Estimates for ideal, clean interfaces

compound & method & remark & result \\
\hline
orthorhombic antiperovskite Ba$_{3}$GeO(010) on top of scheelite-type CaWO$_{4}$(001) & surrogate r²SCAN+rVV10 & - & interface separation energy 0.9 J m-2 \\
tetragonal NbP(101) on top of cubic ZnTe(110) & surrogate r²SCAN+rVV10 & this method failed a lab check: work of separation & interface separation energy 1.4 J m-2 \\
hexagonal C(0001) on top of hexagonal SrAg$_{5}$(10$\bar{1}$0) & surrogate r²SCAN+rVV10 & - & interface separation energy 0.7 J m-2 \\
tetragonal TiSb$_{2}$(101) on top of α-Ta(100) & surrogate r²SCAN+rVV10 & - & interface separation energy 3.3 J m-2 \\
Pm-3m ZrRu(110) on P63/mmc Mg(0001) & surrogate r²SCAN+rVV10 & - & interface separation energy 2.4 J m-2 \\
P63mc MoN(10-11) on Cmcm ScSi(010) & surrogate r²SCAN+rVV10 & - & interface separation energy 2.7 J m-2 \\
ZrSi(210) (FeB structure) covered by Sr(111) & surrogate r²SCAN+rVV10 & this method has passed no lab check, and failed one on pairs that react & work of interfacial separation per unit area 1.6 J m-2 \\
P6/mmm YCu5(10-10) on R-3m LiPb(10-11) & surrogate r²SCAN+rVV10 & - & interface separation energy 1.8 J m-2 \\
hexagonal NbSe$_{2}$(0001) on top of body-centered cubic Mo(111) & surrogate r²SCAN+rVV10 & - & interface separation energy 2.4 J m-2 \\
Cd(0001) on Na2O(111) (antifluorite structure) & surrogate r²SCAN+rVV10 & this method failed a lab check: a work of adhesion's change between two substrates & work of interfacial separation per unit area 0.5 J m-2 \\
monoclinic NbTe$_{2}$(20$\bar{1}$) on top of β-Co(100) & surrogate r²SCAN+rVV10 & - & interface separation energy 1.5 J m-2 \\
cubic SrHg(100) on top of tetragonal GeO$_{2}$(101) & surrogate r²SCAN+rVV10 & this method failed a lab check: work of separation & interface separation energy 3.3 J m-2 \\
trigonal Ti$_{3}$O(0001) on top of CaF2-type NiSi$_{2}$(111) & surrogate r²SCAN+rVV10 & - & interface separation energy 4 J m-2 \\
orthorhombic CsO(010) on top of tetragonal Bi$_{2}$O$_{2}$Se(103) & surrogate r²SCAN+rVV10 & - & interface separation energy 0.6 J m-2 \\
Cr(110) on Li3PO4(010) (lithiophosphate structure) & surrogate r²SCAN+rVV10 & this method failed a lab check: a work of adhesion's change between two substrates & work of interfacial separation per unit area 1 J m-2 \\
I4/m Ti5Te4(100) on Fm-3m BaF2(110) & surrogate r²SCAN+rVV10 & this method failed a lab check: work of separation & interface separation energy 0.2 J m-2 \\
cubic Li$_{2}$S(111) on top of tetragonal BaZrN$_{2}$(001) & surrogate r²SCAN+rVV10 & - & interface separation energy 0.7 J m-2 \\
D8m V$_{5}$Si$_{3}$(100) on top of monoclinic TaSe$_{3}$(10$\bar{1}$) & surrogate r²SCAN+rVV10 & - & interface separation energy 2.4 J m-2 \\
orthorhombic PbBr$_{2}$(001) on top of tetragonal TlInSe$_{2}$(100) & surrogate r²SCAN+rVV10 & - & interface separation energy 0.3 J m-2 \\
hexagonal TiB$_{2}$(10$\bar{1}$1) on top of hexagonal Co(0001) & surrogate r²SCAN+rVV10 & - & interface separation energy 4.7 J m-2 \\
cubic FeRh(100) on top of A15 W(111) & surrogate r²SCAN+rVV10 & - & interface separation energy 5.5 J m-2 \\
Ce(111) on CaZrO3(001) (orthorhombic perovskite structure) & surrogate r²SCAN+rVV10 & this method failed a lab check: a work of adhesion's change between two substrates & work of interfacial separation per unit area 1.6 J m-2 \\
α-W(110) on top of hexagonal Dy(0001) & surrogate r²SCAN+rVV10 & - & interface separation energy 3.7 J m-2 \\
Im-3m W(110) on Pnnm FeP2(101) & surrogate r²SCAN+rVV10 & this method failed a lab check: work of separation & interface separation energy 4.4 J m-2 \\